At the ML-r2SCAN level, Ac2Ti2NbAs3O17 in P21 shows a static dielectric constant of 18.5.